Machine-learning estimates, not calculations

{"formula": "cubic TmAu (110)/cubic GeTe (110) interface", "xc": "surrogate r2SCAN+rVV10", "remark": "this method failed a lab check: work of separation", "ideal work of separation (W_sep) [J/m2]": 1.69}
{"formula": "cubic ZrRh3 (100)/monoclinic HfS3 (001) interface", "xc": "surrogate r2SCAN+rVV10", "remark": "this method failed a lab check: work of separation", "ideal work of separation (W_sep) [J/m2]": 2.13}
{"formula": "Fm-3m Pd(110) on I4/mmm Ca2ZnN2(001)", "xc": "surrogate r2SCAN+rVV10", "remark": "this method failed a lab check: work of separation", "ideal work of separation (W_sep) [J/m2]": 1.79}
{"formula": "hexagonal Pt2Ge (10-10)/cubic Li (110) interface", "xc": "surrogate r2SCAN+rVV10", "ideal work of separation (W_sep) [J/m2]": 2.7}
{"formula": "cubic NbN (100)/cubic RuAl (100) interface", "xc": "surrogate r2SCAN+rVV10", "ideal work of separation (W_sep) [J/m2]": 6.26}
{"formula": "tetragonal AgAlS2 (101)/orthorhombic SiSe2 (010) interface", "xc": "surrogate r2SCAN+rVV10", "ideal work of separation (W_sep) [J/m2]": 0.33}
{"formula": "cubic Ir (100)/monoclinic Ta2O5 (110) interface", "xc": "surrogate r2SCAN+rVV10", "remark": "this method failed a lab check: work of separation", "ideal work of separation (W_sep) [J/m2]": 1.43}
{"formula": "cubic YIr2 (111)/hexagonal Nb2GaC (0001) interface", "xc": "surrogate r2SCAN+rVV10", "ideal work of separation (W_sep) [J/m2]": 4.35}
{"formula": "cubic TiRu (100)/monoclinic Nb2O5 (001) interface", "xc": "surrogate r2SCAN+rVV10", "remark": "this method failed a lab check: work of separation", "ideal work of separation (W_sep) [J/m2]": 3.06}
{"formula": "film of Ta (110) on Si-terminated V3Si (111)", "xc": "surrogate r2SCAN+rVV10", "remark": "this method has passed no lab check, and failed one on pairs that react", "separation work [J/m2]": 4.66}
{"formula": "hexagonal Mg (10-10)/trigonal TiSe2 (0001) interface", "xc": "surrogate r2SCAN+rVV10", "ideal work of separation (W_sep) [J/m2]": 1.07}
{"formula": "tetragonal MnF2 (101)/tetragonal RbAgO (101) interface", "xc": "surrogate r2SCAN+rVV10", "ideal work of separation (W_sep) [J/m2]": 0.45}
{"formula": "tetragonal FeNi (101)/tetragonal Sn (110) interface", "xc": "surrogate r2SCAN+rVV10", "ideal work of separation (W_sep) [J/m2]": 2.44}
{"formula": "tetragonal Ta2B (001)/orthorhombic Bi2TeO5 (100) interface", "xc": "surrogate r2SCAN+rVV10", "remark": "this method failed a lab check: work of separation", "ideal work of separation (W_sep) [J/m2]": 2.67}
{"formula": "film of Ir (001) on TaN-terminated Ta2N (11−21)", "xc": "surrogate r2SCAN+rVV10", "remark": "this method has passed no lab check, and failed one on pairs that react", "separation work [J/m2]": 6.02}
{"formula": "hexagonal AlTi4N3 (0001)/cubic Si (111) interface", "xc": "surrogate r2SCAN+rVV10", "remark": "this method failed a lab check: work of separation", "ideal work of separation (W_sep) [J/m2]": 4.03}
{"formula": "orthorhombic RuB2 (110)/hexagonal LaSeF (10-14) interface", "xc": "surrogate r2SCAN+rVV10", "remark": "this method failed a lab check: work of separation", "ideal work of separation (W_sep) [J/m2]": 1.26}
{"formula": "Pbcn FeAl3Si2(110) on P6/mmm NbAu2(10-10)", "xc": "surrogate r2SCAN+rVV10", "ideal work of separation (W_sep) [J/m2]": 4.2}
{"formula": "film of RuAl (110) on YB6 (111)", "xc": "surrogate r2SCAN+rVV10", "remark": "this method has passed no lab check, and failed one on pairs that react", "separation work [J/m2]": 2.89}
{"formula": "rhombohedral Ti2O3 (0001)/trigonal Ti2O (0001) interface", "xc": "surrogate r2SCAN+rVV10", "ideal work of separation (W_sep) [J/m2]": 3.42}
{"formula": "rhombohedral Bi2Te3 (0001)/tetragonal CaGeN2 (001) interface", "xc": "surrogate r2SCAN+rVV10", "ideal work of separation (W_sep) [J/m2]": 0.49}
{"formula": "cubic Cu (111)/tetragonal ThOSe (001) interface", "xc": "surrogate r2SCAN+rVV10", "remark": "this method failed a lab check: work of separation", "ideal work of separation (W_sep) [J/m2]": 1.01}
{"formula": "Pnma SrHfO3(010) on P4/nmm NdOCl(001)", "xc": "surrogate r2SCAN+rVV10", "ideal work of separation (W_sep) [J/m2]": 0.73}
{"formula": "cubic LaSe (100)/tetragonal V3B2 (201) interface", "xc": "surrogate r2SCAN+rVV10", "ideal work of separation (W_sep) [J/m2]": 2.07}
{"formula": "Fm-3m Pb(100) on Aea2 Si2CN4(100)", "xc": "surrogate r2SCAN+rVV10", "remark": "this method failed a lab check: work of separation", "ideal work of separation (W_sep) [J/m2]": 0.62}
{"formula": "Cmcm InI(010) on P42/mnm Bi2MgO6(110)", "xc": "surrogate r2SCAN+rVV10", "ideal work of separation (W_sep) [J/m2]": 1.77}
{"formula": "orthorhombic Pd3B (110)/cubic Li3Sb (100) interface", "xc": "surrogate r2SCAN+rVV10", "remark": "this method failed a lab check: work of separation", "ideal work of separation (W_sep) [J/m2]": 2.15}
{"formula": "tetragonal FePt (100)/orthorhombic NiSi (111) interface", "xc": "surrogate r2SCAN+rVV10", "ideal work of separation (W_sep) [J/m2]": 4.51}
{"formula": "orthorhombic AgCuS (010)/tetragonal InGaAs2 (100) [zincblende (110)] interface", "xc": "surrogate r2SCAN+rVV10", "ideal work of separation (W_sep) [J/m2]": 0.71}
{"formula": "tetragonal CdZnTe2 (100) [zincblende (110)]/cubic C (111) interface", "xc": "surrogate r2SCAN+rVV10", "ideal work of separation (W_sep) [J/m2]": 1.76}
{"formula": "cubic HfB12 (111)/cubic SrO (100) interface", "xc": "surrogate r2SCAN+rVV10", "remark": "this method failed a lab check: work of separation", "ideal work of separation (W_sep) [J/m2]": 1.26}
{"formula": "cubic FeCo (110)/cubic Ta (100) interface", "xc": "surrogate r2SCAN+rVV10", "ideal work of separation (W_sep) [J/m2]": 4.28}